| Crystal | Space group | Method | Remark | Result |
|---|---|---|---|---|
| a-Sc₀.₇Si₀.₃O₁.₆₅/gallium arsenide | - | ML-r2SCAN with hybrid band edges | a learned potential made the glass; this method failed a lab check | ΔE_c (Sc₀.₇Si₀.₃O₁.₆₅ relative to GaAs) 2.53 eV |
| Na2PaUSe4 | P2/m | ML-r2SCAN+rVV10 | - | E_form -1.53 eV atom⁻¹ |